The following values are all machine-learning estimates of the named functional's results, rather than calculations or measurements. Some random noise has been added.

The surrogate hybrid DFT (HSE06) value of the binding energy (positive if they attract) (between neutral defects) for N on O's site next to interstitial Ag in rutile TiO2 (P42/mnm) is 2.9 eV.
[surrogate hybrid DFT (HSE06)] The association energy for neutral pair from neutral constituents (energy cost of separating the pair) for Ga on Ge's site next to interstitial S in zinc-blende SiGe (F-43m, an ordered alloy) is about 0.3 eV.
For an interstitial Pd atom trapped by a vacant site bordered by two P in substitutional positions in silicon (remark: all defects neutral), the interstitial-to-cluster binding energy expected from surrogate hybrid DFT (HSE06) is about 3.7 eV.
With the surrogate hybrid DFT (HSE06) functional, the binding energy (positive if they attract) (between neutral defects) for an Ag atom occupying a Ge lattice site paired with a Ni atom occupying a Si lattice site (Ag(Ge)–Ni(Si)) in zinc-blende Si0.5Ge0.5 (F-43m, ordered alloy) works out to about 0.77 eV.
Property: film-substrate work of separation (including relaxation, with the impurity remaining on the surface where it is more stable); system: copper(111) bonded to B-terminated aluminium diboride-type niobium diboride (0001) with S at 1/3 monolayer coverage in between (remark: not checked against measurements); surrogate DFT (r2SCAN) value: about 0.3 J/m^2.
Question: For the iridium(111)-on-rock salt-type titanium nitride (110) interface carrying 0.55 ML of Mg (remark: this method has passed no lab check, and failed one on pairs that react), what is the work of separation in surrogate r2SCAN+rVV10? Answer: 3.23 J/m^2.
With surrogate hybrid DFT (HSE06), the pairing energy (> 0 is attractive) for neutral defects for the Na_{i}–Sc_{i} pair in gallium(III) nitride (GaN) is 1.7 eV.
According to surrogate hybrid DFT (HSE06), the total binding energy for the vacancy-dopant cluster Zn3AlV in α-germanium (remark: all defects neutral) equals about 2.9 eV.
Surrogate hybrid DFT (HSE06) predicts the association energy (energy released on pairing) for neutral pair from neutral constituents for Zn on La's site next to interstitial Cr in hexagonal La2O3 (P-3m1) to be 5.3 eV.
